Estimates from a network trained on simulations (not first-principles results)

When K₂Mn₃V₂O₈(TiO₃) (No. 176) (at 300 K) is calculated with ML-r²SCAN+U, the thermal-conductivity-weighted median phonon lifetime is 4.8 ps.

We ran ML-r2SCAN on Li₂TlVO₆ (No. 124) and found that its polaron binding energy Ep (holes) is 257 meV.

When ordered RhGa₀.₈Al₀.₂ (No. 25) is calculated with ML-r²SCAN+D4, the calculated density is 10.1 g/cc.

We ran ML-HSE06 on C₂₈H₂₆B₄O₄ (No. 15) and found that its predicted band gap in the presence of spin-orbit coupling is 3.11 eV.

We ran ML-r2SCAN on Ba5Ta2O10 (Cc) and found that its electron Fröhlich coupling constant is 3.9.

When Ta₅Al (No. 12) is calculated with ML-r2SCAN, the V/N is 17.7 Å³/atom.

We ran ML-r2SCAN on N₃VIr₁₂ (No. 123) and found that its unscreened Drude plasma energy is 5.86 eV.

We ran ML-r²SCAN+rVV10 on NdSb(100) deposited on Sb₂Se₃(100) and found that its closest atomic contact across the interface is 2.99 angstrom.

We ran ML-r²SCAN with spin–orbit coupling on Ba₄YSbO₈ (No. 65) and found that its spin-splitting parameter α of the conduction band is 0.0000 eV Å.

We ran ML-r2SCAN on V₂RhIr (No. 38) and found that its ρ0 × λ is 18.6 ×10⁻¹⁶ Ω m².

We ran ML-r²SCAN+rVV10 on GeBr₂ (germanium(II) bromide) (No. 11) and found that its magnetic moment is 0.000 Bohr magnetons per atom.

When one-third collapsed orthorhombic SrNi₂P₂ is calculated with ML-r2SCAN, the imaginary dielectric function ε2 (interband only) at 3 eV is 5.13.